formula  space group  method  bulk over shear modulus
Zr9Ni7C6  F-43m  ML-r2SCAN meta-GGA  1.93
orthorhombic Mn₅V₃AgAu  Cmmm  ML-r2SCAN meta-GGA  1.81
tetragonal Cu₂HgAlTe₄  I4̄2m  ML-r2SCAN+rVV10  3.63
monoclinic SrTaF₇  P2₁/m  ML-r2SCAN meta-GGA  1.99
monoclinic Nb₂Pd₃Ir₂  C2/m  ML-r2SCAN meta-GGA  2.57
tetragonal CuRhSbO₆  P4₂nm  ML-r2SCAN+U  2.41
La2AgAu3Al4  P-4m2  ML-r2SCAN meta-GGA  2.45
rhombohedral SrAu₂Sb  R3̄m  ML-r2SCAN+rVV10  3.48
Ti3Cu2Zn  I4/mmm  ML-r2SCAN meta-GGA  2.45
La21Mg7Zn3RhAu2  P1  ML-r2SCAN meta-GGA  2.45
cubic ZrNbCo₂Ni₂  F4̄3m  ML-r2SCAN meta-GGA  2.60
Gd4Tm2SiNi3Ge2  Cmm2  ML-r2SCAN meta-GGA  2.03
cubic La₂MgGa₆  F4̄3m  ML-r2SCAN meta-GGA  1.97
monoclinic Mg₆RhGa₂  C2/m  ML-r2SCAN meta-GGA  2.06
Heusler Ru₂CrGe  -  ML-r2SCAN meta-GGA  1.70
monoclinic Zn₈B₈IrPd₈Pt₇  Pm  ML-r2SCAN meta-GGA  3.19
olivine-type LiCoPO₄  -  ML-r2SCAN+U  1.88
tetragonal Ti₂GdGe₂  P4/mbm  ML-r2SCAN meta-GGA  1.50
cubic MgHf₃O₄F₆  Fm3̄m  ML-r2SCAN meta-GGA  2.05
hexagonal Mn₃Fe₂Sn₃  P6₃/mcm  ML-r2SCAN meta-GGA  2.39
monoclinic Ta₇Ga₇Pd₃Rh₃  Pm  ML-r2SCAN meta-GGA  2.37
HfSc4TaSb2C2  P4/mmm  ML-r2SCAN meta-GGA  1.60
hexagonal HfAg₂Ga₃  P6/mmm  ML-r2SCAN meta-GGA  2.90
tetragonal YCo₄Rh₆  I4̄2m  ML-r2SCAN meta-GGA  2.61
Y4NiIn3  P4/mmm  ML-r2SCAN meta-GGA  2.19
CaSi4Cu8  I4/mmm  ML-r2SCAN meta-GGA  2.10
rhombohedral Mn₃Ga  R3̄  ML-r2SCAN meta-GGA  1.52
CoCr2SeS3  Imm2  ML-r2SCAN meta-GGA  1.98
Ta2Ni2Pd2Pt  P3m1  ML-r2SCAN meta-GGA  3.11
orthorhombic Na₄CuBiO₄  Immm  ML-r2SCAN meta-GGA  2.24
Mg5Ta4Al4  I-43m  ML-r2SCAN meta-GGA  1.96
Nb3Se5F7  P312  ML-r2SCAN+rVV10  2.24